KCoIO₆ (space group P312, trigonal); ML-DFT-r2SCAN; electronic permittivity 4.2
SnSMoO6 (space group P42nm); ML-DFT-HSE06; electronic permittivity 4.9
Sr₃NiRu₂O₉ (space group P-3m1, trigonal); ML-DFT-HSE06; electronic permittivity 6.0
Cs₃TlGe₂Cl₄F₈ (space group P-1, triclinic); ML-DFT-HSE06; electronic permittivity 2.4
VH₄Co(HGeO₂)Cl₂ (space group C2/c, monoclinic); ML-r2SCAN+U+rVV10 and HSE06; electronic permittivity 3.3
NaLi₂Bi₃Sb₂Te₂Br₂ (space group Pmc2₁, orthorhombic); ML-DFT-r2SCAN; electronic permittivity by r2SCAN 12
K₂SrMgSb₂ (space group Pmc2₁, orthorhombic); ML-DFT-HSE06; electronic permittivity 7.1
CsCoF3 (space group P4122); ML-r2SCAN+U and HSE06; electronic permittivity 2.4